README: all listed values are machine-learned estimates of what the stated method would give and should not be cited as calculations or measurements. Some random noise has been added.

For the a-Zr₀.₆Tm₀.₄O₁.₅₄N₀.₁₇/Si(001) interface with substitutional sulfur (remark: an idealized interface; a learned potential made the glass), the ML-estimated r2SCAN segregation energy (final minus initial energy as the dopant leaves the semiconductor interior for the best interface site) is about -2.03 eV.
Question: For an overlayer of Au(111) on rutile-type RuO₂(101) with hydrogen impurities at 7.2e14 cm⁻² at the buried interface (remark: this method has passed no lab check, and failed one on pairs that react), what is the relaxed separation energy per unit area in ML-estimated r²SCAN+rVV10? Answer: 0.7 J/m2.
The binding energy for neutral pair from neutral constituents (energy cost of separating the pair) obtained with ML-estimated HSE06 for a substitutional Te impurity at the O site paired with a substitutional P impurity at the O site (Te_O–P_O) in alpha-Al₂O₃ (R3̄c, no. 167) is 2.4 eV.
Entry for Al(111) on CrB-type TaB(111) with 6.1e14 silicon atoms per square centimetre where the two meet (remark: this method has passed no lab check, and failed one on pairs that react): ML-estimated r²SCAN+rVV10 relaxed separation energy per unit area = 1.53 J/m2.
The work of adhesion (energy per area to part the interface into relaxed surfaces, leaving the impurity where the energy is lower) obtained with ML-estimated r²SCAN+rVV10 for Co(0001) in contact with Ti-terminated tetragonal perovskite-type PbTiO₃(100) across an interface containing hydrogen at 0.42 monolayer coverage (remark: this method failed a lab check: a work of adhesion's change between two substrates) is 1.1 J/m2.
For reference, the ML-estimated HSE06 binding energy (positive if they attract) (between neutral defects) for Zn on Si's site next to interstitial Ni in zinc-blende SiGe (F-43m, an ordered alloy) is about 1.4 eV.
The interfacial segregation energy obtained with ML-estimated r2SCAN for the vanadium interstitial at the interface of Ge(110) with an overlayer of TiSi₂ (remark: an idealized interface) is -3.0 eV.
Property: binding energy (positive if they attract) (between neutral defects); system: Cl<sub>P</sub>-S<sub>i</sub> in zinc-blende gallium phosphide (F-43m); ML-estimated HSE06 value: about 2.5 eV.
The cluster binding energy (isolated neutral vacancy and dopants minus the neutral cluster) obtained with ML-estimated HSE06 for the dopant-decorated vacancy Si2InV in diamond-cubic Ge is 1.40 eV.
ML-estimated r²SCAN+rVV10 puts the relaxed work of separation for a film of Pd(111) on rhombohedral MoB2-type MoB₂(10-14) with an amount of carbon equivalent to 0.12 ML at the interface (remark: this method has passed no lab check, and failed one on pairs that react) at about 3.7 J/m2.
